Estimates, from a fitted model

# ML-estimated total thermal conductivity [W/(m K)]; ML-estimated atomic volume [Å³]; ML-estimated bulk modulus [gigapascals]
NaLu(MoO4)2 | 2.81 12.98 90
Mg0.15Fe1.85SiO4 | 2.95 10.80 144
zinc chromium sulfide (ZnCrS2) | 2.88 18.93 68
C3Pb8 | 5.9 26.2 45.6
calcium strontium fluoride (Ca0.87Sr0.13F2) | 4.71 13.80 81
Cu0.45Ag0.125K0.375InTe2 | 0.61 31.9 26.4
NdSb0.22Te1.78 | 2.45 30.6 58
zinc magnesium telluride (ZnMg5Te6) | 3.33 32.2 40.2